Machine-learning estimates for known or invented materials (not first-principles results)

* rhombohedral B2 Hg3 O6 (space group R-3c), interstitial hydrogen atom (H_{i}): an ML model of the study of a defect (r2SCAN, against HSE06's band edges) (remark: further charges may be stable) energy of formation of the defect with the Fermi energy at the gap centre, in the growth limit that favours it 0.7 eV